## Sn in I4_1/amd, single antimony impurity atom
ML-r2SCAN results
solution enthalpy referenced to the pure solute element: 0.15 eV

## Hf in P6_3/mmc, single tellurium impurity atom
ML-r2SCAN results
solution enthalpy referenced to the pure solute element: -0.29 eV

## Al, single arsenic impurity atom
ML-r2SCAN results
solution enthalpy referenced to the pure solute element: 0.78 eV